Learned estimates of DFT results.

C7H11NO3S [#9] / ML-r2SCAN / polaronic electron mass: 5.5 m_0
potassium niobium oxide (KNbO2) [#194], hydrogen at an interstitial site / ML-r²SCAN with HSE06 band edges (remark: further charges may be stable) / donor ionization energy (+/0): 0.79 eV
pyrochlore Y2Pt2O7 / ML-r2SCAN / vibrational free energy at 200 K: 61.0 meV/atom
Ba-Zn-Ga-Al compound Ba2Zn5GaAl4 [#38] / ML-r2SCAN / imaginary part of the dielectric constant due to interband transitions at 5 eV: 4.07
Ti2Cd4Si2Ru3O18 [#160] / ML-r2SCAN / r.m.s. Fermi speed: 1.70 ×10⁵ m/s
Sc6Ti2VAs3N3 [#1] / ML-r2SCAN / volume-normalized absorption cross section of a small nanosphere in water (400–700 nm): 14.5 μm²/μm³
Ag-Au-Al compound Ag6Au2Al [#12] / ML-r2SCAN / absorptance averaged over the solar spectrum in the opaque limit: 18.8 %
ScNi2Sn [Fm-3m] / ML-r²SCAN+rVV10 / μ0M: 0.035 T
Hf2Pd4Ru6W3Au3 [#82] / ML-r2SCAN / imaginary part of the dielectric constant due to interband transitions at 1.25 eV: 43.9
AlSi3Ni4Pd4 [C2221] / ML-r2SCAN / volume-normalized absorption cross section of a small nanosphere in water (400–700 nm): 16.6 μm²/μm³
Zn3Ni [R-3m] / ML-r2SCAN / P(EF): -7 %
Mn-Zn compound MnZn [#221] / ML-r2SCAN / B/G ratio: 2.27
VCoNiIr4Ru [#162] / ML-r2SCAN / imaginary part of the dielectric constant due to interband transitions at 0.75 eV: 102
ordered Zr0.5Ti0.5Au3 [#25] / ML-r2SCAN / sound velocity vT (shear mode): 1.79 km s⁻¹
strontium iridium gold silicide (Sr2IrAu3Si4) [#4] / ML-r2SCAN / width of the hyperbolic frequency range: 0.000 eV
tin fluoride (SnF) [#166] / ML-r²SCAN+rVV10 / r.m.s. Fermi speed: 8.2 ×10⁵ m/s